Estimated by a model fitted to DFT

hexagonal Zr(0001) on cubic Cu3NbSe4(110) was studied in surrogate r²SCAN+rVV10 (remark: this method failed a lab check: work of separation), where its interfacial work of separation equals 2.39 J/m2.
hexagonal Ru(10-10) on cubic GaN(110) was studied in surrogate r²SCAN+rVV10 (remark: this method failed a lab check: work of separation), where its interfacial work of separation equals 2.75 J/m2.
Within surrogate r²SCAN+rVV10, tetragonal CaHCl(001) on cubic C(100) is found to have an interfacial work of separation of 0.59 J/m2.
Within surrogate r²SCAN+rVV10, hexagonal Ta2GaC(0001) on orthorhombic MoO3(100) (remark: this method failed a lab check: work of separation) is found to have an interfacial work of separation of 3.44 J/m2.
Within surrogate r²SCAN+rVV10, rhombohedral Bi2Te2Se(0001) on cubic HfO2(111) is found to have an interfacial work of separation of 0.27 J/m2.
orthorhombic Ta3S2(010) on orthorhombic CoGe2(201) was studied in surrogate r²SCAN+rVV10, where its interfacial work of separation equals 0.69 J/m2.
Within surrogate r²SCAN+rVV10, Pbcn W2C(111) on P4/mbm YB4(001) is found to have an interfacial work of separation of 4.71 J/m2.
trigonal Ti3O(10-10) on tetragonal SnO(001) was studied in surrogate r²SCAN+rVV10 (remark: this method failed a lab check: work of separation), where its interfacial work of separation equals 1.23 J/m2.
tetragonal CoPt(001) on fluorite-type HgF2(111) was studied in surrogate r²SCAN+rVV10 (remark: this method failed a lab check: work of separation), where its interfacial work of separation equals 2.46 J/m2.
bcc Na(110) on cubic LaSe(100) was studied in surrogate r²SCAN+rVV10, where its interfacial work of separation equals 0.42 J/m2.
tetragonal Sm2O2Te(101) on β-NaN3(01-12) was studied in surrogate r²SCAN+rVV10, where its interfacial work of separation equals 0.6 J/m2.
Within surrogate r²SCAN+rVV10, monoclinic Ga4GeO8(20-1) on rock-salt KH(100) is found to have an interfacial work of separation of 0.55 J/m2.